Crystal & Symmetry & System & Theory & Remark & Result \\
\hline
(103) orthorhombic Ce$_5$Bi$_5$Sb$_8$Se$_2$ surface & Immm & - & ML-r2SCAN & - & vacuum work function 4.06 eV \\
hexagonal Sr (10$\bar{1}$1) on a zinc-blende AlSb (110) substrate & - & - & ML-r2SCAN+rVV10 with HSE06 band edges & this method failed a lab check & n-SBH 0.84 eV \\
Ti2InNi2Sb2 & P3m1 & - & ML-r2SCAN & without LO-TO splitting & top zone-centre optical mode 260 1/cm \\
hexagonal GaP & P6$_3$mc & P-site N & ML-DD-RSH-CAM & further charges may be stable & (+/0) charge transition level above the VBM 0.01 eV \\
fluorite-type PrH$_2$ (111) on an orthorhombic La$_4$O$_4$Se$_3$ (100) substrate & - & - & ML-r2SCAN+rVV10 with HSE06 band edges & this method failed a lab check; 4f levels left out & n-SBH 0.29 eV \\
triclinic InSbSiSe$_5$ & P$\bar{1}$ & - & ML-r2SCAN+rVV10 & - & formation energy per atom -0.45 eV atom⁻¹ \\
amorphous Al$_{32.4}$La$_{7.6}$O$_{60}$ & - & - & ML-r2SCAN with HSE06's shift & a learned potential made the glass; this method failed a lab check & estimated optical gap E$_{opt}$ from Tauc extrapolation 6.22 eV \\
Li4CoCrO6 & C2 & neutral O vacancy, O-rich & ML-r2SCAN & - & defect formation enthalpy ΔH$_f$ 2.51 eV \\
Sr$_{0.5}$Ca$_{0.5}$Hf$_{0.5}$Sn$_{0.5}$O$_3$/LaGa$_x$Sc$_{1-x}$O$_3$ (x = 0.25) interface on SrTiO$_3$(001) & - & - & an ML model of a dielectric-dependent hybrid+SOC & this method failed a lab check & barrier height for holes going from Sr$_{0.5}$Ca$_{0.5}$Hf$_{0.5}$Sn$_{0.5}$O$_3$ to LaGa$_{0.25}$Sc$_{0.75}$O$_3$ -0.77 eV \\
(0001) rhombohedral CuSiPSe surface & R3m & - & an ML model of the study of adsorption in HSE06 (starting from r2SCAN's structures) & - & H adsorption energy (HSE06) 0.20 eV \\
trigonal V$_5$Mn$_4$ & P$\bar{3}$m1 & - & ML-r2SCAN & - & estimated E$_{gap}$ 0.00 eV \\
(100) monoclinic Hf$_3$N$_2$ surface & C2/m & - & ML-r2SCAN & - & vacuum work function 3.92 eV \\